# Neural-network predictions for real and hypothetical materials (not first-principles results)

ML-r2SCAN+rVV10 with HSE06 band edges gives the NbSe₂/single-layer Bi₂Te₃ junction (remark: this method failed a lab check) an electron barrier of 0.37 eV. ML-r2SCAN+rVV10 with HSE06 band edges predicts that the RuO₂(110)/single-layer h-BN junction (remark: this method failed a lab check) has an electron barrier of 3.91 eV. ML-r2SCAN+rVV10 with HSE06 band edges gives the Mo(110)/single-layer SnS₂ junction (remark: this method failed a lab check) an electron barrier of 0.98 eV. ML-r2SCAN+rVV10 with HSE06 band edges predicts that the NiSi₂(111)/single-layer PtS₂ junction (remark: this method failed a lab check) has an electron barrier of 0.93 eV. ML-r2SCAN+rVV10 with HSE06 band edges predicts that the VSe₂/single-layer ZrS₃ junction (remark: this method failed a lab check) has an electron barrier of 0.55 eV. ML-r2SCAN+rVV10 with HSE06 band edges predicts that the NiTe₂/single-layer TiS₃ junction (remark: this method failed a lab check) has an electron barrier of 0.31 eV. ML-r2SCAN+rVV10 with HSE06 band edges predicts that monolayer GaS on 1T-TaSe2 (remark: this method failed a lab check) has an electron barrier of 1.41 eV. ML-r2SCAN+rVV10 with HSE06 band edges gives the Ru(0001)/single-layer Bi₂Te₃ junction (remark: this method failed a lab check) an electron barrier of -0.72 eV.